None of the values below was calculated or measured; each is a machine-learned estimate of what the named method would yield. Some random noise has been added.

Note on a single Li interstitial trapped by the InV complex in germanium (remark: all defects neutral): binding energy of the added interstitial with ML-HSE06 is 1.2 eV.
Note on the nearest-neighbour pair of the Ni interstitial and an extra Zr atom between lattice sites in monoclinic HfO2: binding energy (neutral pair relative to its separate neutral parts, positive if bound) with ML-HSE06 is -0.1 eV.
Applied to the PdIn (CsCl type)/Ge(001) heterointerface hosting Mg on the Ge sublattice (remark: an idealized interface), ML-r2SCAN gives the best-site segregation energy as about -2.4 eV.
If ML-r2SCAN is used for a single Ga atom replacing Si placed at the CuAl-on-Si(001) interface (remark: an idealized interface), the resulting interface segregation energy (lowest-energy interface site minus semiconductor bulk site) is -1.17 eV.
Question: For the CuAu(101)/C54-type TiSi2(111) interface after the addition of Mg at an areal density of 8.9 nm^-2 (remark: this method has passed no lab check, and failed one on pairs that react), what is the interfacial work of separation in ML-r2SCAN+rVV10? Answer: 1.9 J/m².
The ML-HSE06 number for the pair stabilization energy (energy saved by combining two neutral defects into a neutral complex) of a vacancy left by a missing N atom and Sc at an interstitial site in adjacent positions in the cubic BN lattice is 6.85 eV.
The ML-r2SCAN+rVV10 work of separation (relaxed separated slabs minus the joined interface, per unit area, with the impurity on its preferred side) for the Sr(111)/C-ended tungsten carbide-type WC(0001) interface with H at a dose of 2.6e14 cm^-2 (remark: this method has passed no lab check, and failed one on pairs that react) is about 2.8 J/m2.
At the ML-HSE06 level, the neutral-state binding energy for a pair of adjacent defects in Ge comprising Cu on the Ge sublattice and substitutional Fe on the Ge site is 0.1 eV.
[ML-HSE06] The binding energy for the nearest-neighbour pair of Sn substituting for Si and S substituting for Ge in SiGe, ordered as zinc blende (the real alloy is random) (remark: all defects neutral) is 0.5 eV.
ML-HSE06 | a pair of adjacent defects in bulk 2H-MoS2 comprising the Si_S substitutional defect and the Se-on-S substitution | pairing energy (isolated neutral defects minus neutral pair, positive if bound) | 0.0 eV
With exchange and correlation described by ML-HSE06, the neutral binding energy (referenced to the two isolated neutral defects, positive if pairing is favoured) for a single Au interstitial immediately neighbouring the F-on-Si substitution in SiGe, ordered as zinc blende (the real alloy is random) is 3.4 eV.
